Rough figures, taken from calculations and perturbed at random.

Note that the approximate r2SCAN upper bound on the migration barrier (in all three dimensions) for Ca migration by the interstitial mechanism in SiC (P63mc, 4H, charge +2) is about 2.6 eV.
Checked the approximate r2SCAN solute-vacancy binding energy (positive if they attract) for vacancy-mediated Zr diffusion on the W sublattice in W and got about 0.3 eV.
Method: approximate HSE06; property: metastable transition level below conduction band (+1/0); structure: the F_i–S_O complex in monoclinic HfO2 (P2_1/c, no. 14) (remark: S_O–F_i can rearrange into a lower defect); value: 2.77 eV.
This section concerns a ZrB2/O-terminated diamond(110) Schottky contact (remark: this method failed its lab check), whose electron barrier in approximate r2SCAN with HSE06 band edges is about 2.8 eV.
The hole barrier obtained with approximate r2SCAN with HSE06 band edges for an AuCu3/GaN(000-1) Schottky contact (remark: this method failed its lab check) is 0.72 eV.
At the approximate r2SCAN level, the migration barrier (within the (0 0 1) plane) for Ta hopping between interstitial positions in GaN (q=+3) (remark: In r2SCAN a form with the displaced host atom further from the guest, or the host further rearranged, lies up to 0.2 eV below the lowest compact form) is about 1.32 eV.
The approximate HSE06 value of the segregation energy (from the interior of GaN) for substitutional O on the N site at the In0.25Ga0.75N/GaN(0001) interface (2.85 × 10¹⁴ atoms per square centimeter) is -0.51 eV.
